Estimates, from a fitted model

# ML-estimated energy gap [electron-volts]; ML-estimated melting point [K]; ML-estimated shear modulus [GPa]; ML-estimated volume per atom [Å³]
aluminum monosulfide, 2.6 1374 21.3 20.9
Li$_2$AsI$_3$O$_{11}$, 3.9 708 18.7 14.11
HgInGaO$_4$, 2.5 1580 46.5 12.87
InZnAlSe$_4$, 2.5 1383 22.4 25.4
Cd2Al2Se5, 2.6 1299 18.6 25.0
Sr(BrO3)2, 5.3 776 16.2 16.37
Sr3N0.92S0.03O0.03Sb, 1.1 1750 39.3 27.9
Ca2YTaO6, 4.7 2642 83 13.06
LaN$_{0.9212}$P$_{0.0188}$, 1.3 2284 60 18.68
Y$_2$Zn$_2$Ge$_2$O$_9$, 4.6 1796 57 12.47
rubidium tetrachloroplatinate, 2.2 777 7.4 31.9
cubic Ba$_{0.41}$Pb$_{0.59}$S (No. 225), 1.8 1446 22.8 29.2
CsYZnS$_3$, 3.3 1557 19.3 26.7
KNbSO$_6$, 3.6 1168 25.8 14.88
Mn$_{2.89}$Sn$_{0.11}$O$_4$, 2.1 1705 53 10.77
Sn$_{0.9824}$Te$_{0.95}$S$_{0.05}$, 0.24 1020 21.0 31.5
MgHg$_4$Se$_5$, 0.57 1070 14.9 27.8
CaH$_{13}$Mg$_2$Re, 3.7 777 28.9 9.33
Sm$_3$NbO$_7$, 3.8 2320 74 13.92
Ba0.7Zn0.3WO4, 3.9 1426 37.2 13.94
Cl4Na2Zn (P4/ncc), 5.9 689 9.3 24.1
HgZnTe$_2$, 0.66 1110 18.4 30.6
K$_2$Cd$_{0.05}$Hg$_{2.95}$Se$_4$, 1.8 945 11.1 28.9
Ba$_5$Er$_8$Cu$_4$O$_{21}$, 2.3 2171 66 13.75
Cu$_2$Ga$_2$S$_5$, 2.0 1258 30.0 19.03
Gd$_3$Mo$_{0.06}$W$_{0.94}$O$_6$I$_3$, 2.5 1695 28.5 20.1
Zr$_{0.96}$Yb$_{0.04}$Cl$_4$, 4.0 639 7.2 28.1
Cs$_{0.98}$K$_{0.02}$SbS$_2$, 2.4 814 7.8 32.5
Ge4In2Se30SrV12, 0.50 1332 27.4 21.8
Rb$_{1.92}$TeH$_{0.48}$N$_{0.08}$Cl$_6$, 2.6 716 6.9 28.7
LiMnCrO$_4$, 1.4 1536 55 10.12
Sm2Os2O7, 0.29 1976 80 12.41